Learned estimates of DFT results for real and hypothetical materials (not simulated directly).

ML-HSE06 run on cubic LiCo4NiPt8 (space group #216) finished: predicted band-gap energy = 0.00 eV
ML-HSE06 run on orthorhombic SrMgTi2O6 (space group #26) finished: predicted band-gap energy = 4.16 eV
ML-HSE06 run on Sr2Gd2NiMnO8 (space group Cm) finished: predicted band-gap energy = 1.99 eV
ML-GW (G₀W₀@HSE06) run on rhombohedral ordered Mg0.8Zn0.2Te (space group #160) finished: predicted band-gap energy = 3.44 eV
ML-HSE06 run on AlIn13Ga3N17 (space group Pmmn) finished: predicted band-gap energy = 1.07 eV
ML-evGW0 run on triclinic CsTlSnS3 (space group #2) finished: predicted band-gap energy = 3.58 eV
ML-HSE06 run on triclinic C16H20INO2 (space group #2) finished: predicted band-gap energy = 4.06 eV
ML-QSGW run on rhombohedral NaCd2Zn2P3 (space group #166) finished: predicted band-gap energy = 1.43 eV
ML-HSE06 run on Tl2HfO3 (space group Cmmm) finished: predicted band-gap energy = 2.16 eV
ML-DD-RSH-CAM with spin-orbit coupling run on trigonal Ca6N3ICl2 (space group #164) finished: predicted band-gap energy = 3.99 eV
ML-G0W0 with spin-orbit coupling run on orthorhombic IrO(OH) (space group #31) finished: predicted band-gap energy = 2.46 eV
ML-HSE06 run on rhombohedral Ho6WN6Cl6 (space group #148) (remark: 4f levels left out) finished: predicted band-gap energy = 3.13 eV
ML-HSE06 run on hexagonal MnCd15Te3Se13 (space group #186) finished: predicted band-gap energy = 1.45 eV
ML-HSE06 run on trigonal CuMnTeS (space group #156) finished: predicted band-gap energy = 0.00 eV
ML-HSE06 run on Ba2SrV2O8 (space group R3m) finished: predicted band-gap energy = 5.47 eV
ML-HSE06 run on tetragonal Y2TiPt4Ge3 (space group #115) finished: predicted band-gap energy = 0.00 eV